Compound & Method & Shortest nearest-neighbor distance across the interface [Å] \\
\hline
WC-type ZrTe(10-10) deposited on cubic GaSb(110) & ML-r²SCAN+rVV10 & 2.9 \\
orthorhombic In$_4$Se$_3$(010) deposited on cubic Si(100), fit 2 & ML-r²SCAN+rVV10 & 2.4 \\
cubic HfN(100) deposited on tetragonal TaO$_2$(100) & ML-r²SCAN+rVV10 & 2.0 \\
Pnma Ca3AsN(100) on I-42d CuInS2(110) & ML-r²SCAN+rVV10 & 2.0 \\
tetragonal MnIr(112) deposited on rhombohedral NaErS$_2$(0001) & ML-r²SCAN+rVV10 & 2.6 \\
I4/mmm MoSi2(101) on Imm2 SrSi6N8(100) & ML-r²SCAN+rVV10 & 1.8 \\
fcc Ni(111) deposited on monoclinic YTaO$_4$(11-1) & ML-r²SCAN+rVV10 & 2.0 \\
R-3m CuGaO2(01-12) on I4/mmm Ca4Sb2O(001) & ML-r²SCAN+rVV10 & 2.4 \\